{"compound": "LiZn2Ge", "space_group": "F-43m", "system": "(100) surface", "method": "ML-RPBE", "adsorption energy of N by RPBE [eV]": 0.65}
{"compound": "TaBN (0001) surface", "space_group": "P6₃/mmc", "method": "ML-DFT (r2SCAN)", "adsorption energy of S by r2SCAN [eV]": -2.03}
{"compound": "IrRb₂ (101̄) surface", "space_group": "P2₁/c", "method": "an ML model of the study of adsorption in HSE06 (starting from r²SCAN's structures)", "adsorption energy of OH by HSE06 [eV]": -0.98}
{"compound": "TbFe₆Al₆ (010) surface", "space_group": "Immm", "method": "an ML model of the study of adsorption in HSE06+D4 (starting from r²SCAN's structures)", "adsorption energy of N by HSE06+D4 [eV]": -1.47}
{"compound": "zirconium monocarbide (101̄0) surface", "space_group": "P6̄m2", "method": "an ML model of the study of adsorption in HSE06+D4 (starting from r²SCAN's structures)", "adsorption energy of Cl by HSE06+D4 [eV]": -2.31}
{"compound": "Pd₆InBi₁₁ (100) surface", "space_group": "Cm", "method": "ML-RPBE", "adsorption energy of H by RPBE [eV]": 0.46}
{"compound": "In₂₄V₇PO₅₆ (010) surface", "space_group": "Fmm2", "method": "ML-RPBE", "adsorption energy of H by RPBE [eV]": -1.08}
{"compound": "RhCo₁₂Pt₁₂Cu₇ (111) surface", "space_group": "P4/mmm", "method": "ML-RPBE", "adsorption energy of OH by RPBE [eV]": -0.05}
{"compound": "hexagonal La₂Ni₇ (0001) surface", "method": "ML-RPBE", "adsorption energy of C by RPBE [eV]": 1.71}
{"compound": "V6PdGa", "space_group": "Pm-3", "system": "(201) surface", "method": "ML-RPBE", "adsorption energy of OOH by RPBE [eV]": 1.92}
{"compound": "Ca3Pt2Si3", "space_group": "Cmcm", "system": "(101) surface", "method": "ML-DFT (r2SCAN)", "adsorption energy of CO by r2SCAN [eV]": -1.44}
{"compound": "magnesium metagermanate (120) surface", "space_group": "Pnma", "method": "an ML model of the study of adsorption in HSE06+D4 (starting from r²SCAN's structures)", "adsorption energy of F by HSE06+D4 [eV]": 0.85}
{"compound": "Ni₆Si₅ (100) surface", "space_group": "P2₁/m", "method": "an ML model of the study of adsorption in HSE06 (starting from r²SCAN's structures)", "adsorption energy of CO by HSE06 [eV]": -1.41}
{"compound": "WGa", "space_group": "P4/nmm", "system": "(110) surface", "method": "ML-RPBE", "adsorption energy of O by RPBE [eV]": -0.53}
{"compound": "NbMo₃Pd₂ (0001) surface", "space_group": "P3̄m1", "method": "ML-RPBE", "adsorption energy of CO by RPBE [eV]": -1.11}
{"compound": "Fe₃Co₃P₂ (011) surface", "space_group": "P2₁", "method": "ML-RPBE", "adsorption energy of H by RPBE [eV]": -0.54}